Estimates from a network trained on simulations for possibly hypothetical materials:

formula	space group	system	functional	remark	result
Ce1 Cs1 F5	P2_1/c	-	ML-r2SCAN	-	bulk modulus 35.2 GPa
amorphous Zr73Mo20Ti7 oxide	-	-	ML-r2SCAN+rVV10	a learned potential made the glass	energy of formation -3.31 eV atom⁻¹
CoRh5Pt6	Immm	-	ML-r2SCAN	-	predicted band-gap energy 0.00 eV
amorphous As41Sb8Se51	-	-	ML-HSE06	a learned potential made the glass	predicted bandgap without tail states 2.04 eV
NaMgGaTe3	Cm	-	ML-r2SCAN and r2SCAN+rVV10	-	static εr 8.8
C15H12Ti4O	P-1	-	ML-r2SCAN+rVV10	-	predicted band-gap energy 0.84 eV
CaYAlHfO6	P4/mmm	-	ML-HSE06	-	predicted band-gap energy 5.49 eV
glassy ZrO2-PbO (molar ratio 83:17)	-	-	ML-r2SCAN+rVV10	a learned potential made the glass	energy of formation -3.37 eV atom⁻¹
ScZrNi2Zn2	P-3m1	-	ML-r2SCAN	-	plasma frequency 4.42 eV
Ca4 Mg1 Ni1(210) surface	F-43m	-	ML-r2SCAN	-	WF 2.86 eV
GeO2(110) [P4_2/mnm]/Bi2Te2Se(0001) [R-3m]	-	-	ML-r2SCAN+rVV10 with HSE06 band edges	-	VBO (GeO2 relative to Bi2Te2Se) -3.59 eV
1L-ZrNCl on a VSe2 electrode	-	-	ML-r2SCAN+rVV10	-	ideal work of separation (unrelaxed) 0.24 J m-2
Cu1 Ge1 Ir1 Rh1	F-43m	-	ML-r2SCAN	-	bulk modulus 244 GPa
Cd(0001)/Sc2Si2O7(111) (thortveitite type) interface	-	-	ML-r2SCAN+rVV10 with HSE06 band edges	-	Ec − EF at the interface 1.92 eV
gallium orthoniobate	C2/m	W_Nb	ML-r2SCAN with HSE06 band edges	further charges may be stable	(0/-) CTL above the VBM 4.87 eV
indium(II) sulfide	I4/mmm	As_i	an ML model of the study of a defect (r2SCAN, against HSE06's band edges)	further charges may be stable	formation energy of the defect with the Fermi level at mid-gap, under growth conditions that favour it 2.83 eV
Mg6PtCu2	Immm	-	ML-r2SCAN	-	rigidity modulus 28.8 GPa
Ni2Si/ZnS(110) Schottky contact	-	-	ML-r2SCAN	-	interfacial energy 1.66 J m-2
Ca2 Cs3 F7	I4/mmm	temperature: 300 K	ML-r2SCAN+rVV10	-	lattice thermal conductivity κ_pure of isotopically pure material 1.50 W m⁻¹ K⁻¹
NaPrSnO4	Pnma	-	ML-r2SCAN	-	static εr 11.5
O1 Si1 Sr3	Pnma	Vac_Si	ML-HSE06	further charges may be stable	(+/0) CTL above the VBM 0.69 eV
B6 Se8 Zn1	P-1	Vac_Se⁰, under selenium-rich conditions	ML-r2SCAN	-	defect formation energy 2.73 eV
glassy GeO2-ZrO2-B2O3 (molar ratio 77:16:7)	-	-	ML-r2SCAN	a learned potential made the glass	static dielectric constant 7.09
Y2Mg9Zr4V3N18	P3m1	-	ML-PBEsol	-	rigidity modulus 98 GPa
La1 O6 Rh3(102) surface	P2_12_12_1	-	ML-r2SCAN	-	surface formation energy 1.57 J m-2
Al2 As1 La1 N1(100) surface	Cmcm	-	ML-r2SCAN	-	surface formation energy 0.82 J m-2
a-HfO2 with a crystalline RuWN2 metal gate	-	-	ML-r2SCAN	a learned potential made the glass	work of separation W_sep without relaxation 2.08 J m-2
Al3 Be1 P3 Se1(010) surface	Pmn2_1	-	ML-r2SCAN	-	valence band maximum below the vacuum level 5.88 eV
Al0.75Ga0.25As0.5625Sb0.4375/AlSb on GaAs0.1875Sb0.8125(001)	-	-	ML-HSE06 + SOC	this method failed a lab check	VBO (Al0.75Ga0.25As0.5625Sb0.4375 relative to AlSb) -0.22 eV
Hf4 Mn3 Ru1	P4/mmm	-	ML-r2SCAN	-	formation energy from the elements -0.22 eV atom⁻¹
ordered TiGe0.5Si1.5(011) surface	C222_1	-	ML-r2SCAN	-	surface formation energy 1.75 J m-2
amorphous Au93Zr7 oxynitride with 5% N	-	-	ML-r2SCAN+rVV10	a learned potential made the glass	energy of formation -0.76 eV atom⁻¹